This document contains no calculations or measurements, only machine-learned estimates of what each named method would give. Some random noise has been added.

At the ML-r²SCAN level, the segregation energy for an interstitial vanadium atom where a-Ta0.7La0.3O2.2 meets Si(001) (remark: an idealized interface; a learned potential made the glass) is -0.54 eV.
The ML-r²SCAN number for the relaxed interfacial work of separation of the interface between K(110) and TiAl-terminated Ti3AlC(001) containing carbon at a dose of 2.2e14 cm^-2 (remark: not checked against measurements) is 0.6 J m⁻².
For the Pt/Si(110) heterointerface hosting a substitutional phosphorus atom (remark: an idealized interface), we find the ML-r²SCAN segregation energy (final minus initial energy as the dopant leaves the semiconductor interior for the best interface site) to be -1.13 eV.
As for the (V_{O} + Br_{O}) complex in anatase (TiO2), the binding energy (positive if they attract) (between neutral defects) with ML-HSE06 comes out at 0.2 eV.
Evaluating the total binding energy (fully separated minus clustered, neutral charge states throughout) for the vacancy-dopant cluster BeSnV in silicon with ML-HSE06 gives 2.97 eV.
Within ML-HSE06, the complex binding energy (neutral pair from neutral constituents, isolated defects minus complex) for the hydrogen–ruthenium complex (H_S–Ru_i) in zinc-blende ZnS comes to about 3.02 eV.
